# A fitted model's guesses for known or invented materials (not calculations)

Mg2SnSbSe4 in I4/mmm; ML-r2SCAN+rVV10; interband ε2 (3 eV): 11.8
Sc2CoAl3Ga4 in P-4m2, tetragonal; ML-DFT (r2SCAN); interband ε2 (3 eV): 19.9
Ag2Ga5Y4 in C2/m, monoclinic; ML-DFT (r2SCAN); interband ε2 (3 eV): 12.5
Nd3Ni2Au4 in C2/m, monoclinic; ML-DFT (r2SCAN); interband ε2 (3 eV): 10.0